Machine-learning estimates, not calculations

| compound | space group | system | method | result |
|---|---|---|---|---|
| beta-Ga2O3 | C2/m | B_Ga-C_O complex | ML-estimated HSE06 | binding energy (positive if they attract) (Fermi level at mid-gap) 1.54 eV |
| 4H-SiC | P63mc | substitutional Al on the Si sublattice next to Cl at a C site | ML-HSE06 | reaction energy gain for Al_Si(-1) + Cl_C(+3) → Al_Si–Cl_C(+2) 2.08 eV |
| diamond-cubic Ge | Fd-3m | substitutional Be on the Ge site in the first coordination shell of the C_i defect | surrogate HSE06 | pair binding energy (Be_Ge(-2) + C_i(+1) → Be_Ge–C_i(-1)) 1.41 eV |
| HfO2 | Pca21 | Li on Hf's site next to Sn on Hf's site | estimated HSE06 | binding energy (positive if they attract) (Li_Hf(-3) + Sn_Hf(-2) → Li_Hf–Sn_Hf(-5)) -0.51 eV |
| α-Al2O3 | - | I_O-Cu_i complex | estimated HSE06 | binding energy with pair and constituents neutral 2.42 eV |
| zinc-blende BAs | - | nearest-neighbor pair of interstitial hydrogen and interstitial iron | estimated HSE06 | binding energy of the complex formed via Fe_i(+1) + H_i(0) → Fe_i–H_i(+1) 1.42 eV |
| silicon | - | one Bi atom in place of a host Si atom as a nearest neighbour of one Na atom in an interstitial position | ML-estimated HSE06 | fixed-charge binding energy (q = 0) 0.18 eV |
| HfZrO4 | Pc | 1NN complex of the Al-on-Hf substitution with a single As atom replacing O, an ordered alloy | estimated HSE06 | energy gain upon Al_Hf(-1) + As_O(+7) → Al_Hf–As_O(+6) 3.53 eV |
| bulk 2H-WSe2 | - | P on the Se site next to Sr in place of one W atom | ML-predicted HSE06 | binding energy (positive if they attract) (P_Se(0) + Sr_W(0) → P_Se–Sr_W(0)) 0.87 eV |
| C-type Y2O3 | - | F-on-O substitution with Lu occupying one Y site as its nearest neighbour | ML-predicted HSE06 | energy gain upon F_O(-1) + Lu_Y(-1) → F_O–Lu_Y(-2) -0.03 eV |
| wurtzite GaN | - | one Cu atom in an interstitial position adjacent to F substituting for N | surrogate HSE06 | complex binding energy with E_F at mid-gap -0.84 eV |
| bulk 2H-MoS2 | - | F on S's site next to Si on Mo's site | ML-estimated HSE06 | binding energy (positive if they attract) (between neutral defects) 1.41 eV |
| zinc-blende GaAs | - | Si_As-Li_i pair | ML-predicted HSE06 | Fermi-level-dependent binding energy at the valence band's top 0.37 eV |
| rutile GeO2 | - | one K atom in an interstitial position as a nearest neighbour of substitutional N on the O site | ML-HSE06 | binding energy with the Fermi level at mid-gap 0.27 eV |
| m-ZrO2 | - | Co_i defect with substitutional Ga on the O site as its nearest neighbour | ML-predicted HSE06 | pair binding energy (Ga_O(+5) + Co_i(+2) → Ga_O–Co_i(+7)) -1.38 eV |
| beta-Si3N4 | - | C on N's site next to interstitial Li | ML-estimated HSE06 | pair binding energy (C_N(0) + Li_i(+1) → C_N–Li_i(+1)) 0.07 eV |